Estimates, from a fitted model

For each compound: ML-estimated highest phonon frequency [cm⁻¹]; ML-estimated bulk modulus [gigapascals]; ML-estimated melting temperature [kelvin]; ML-estimated Vickers hardness [GPa]
CsP 431 16.4 909 1.34
ScBaMo2O8 946 44.7 1678 4.40
Be0.8Zn0.2Se 560 82 1874 3.97
ZnH4(ClO)2 2843 18.9 451 0.90
Al2Pd 305 123 1518 5.1
Sr2Pr4PdNi3O13 681 133 1887 8.4
Si0.32Pb0.08Sn0.4Rh0.2Te 357 42.4 967 1.83
Ta4Mo 201 206 2768 3.98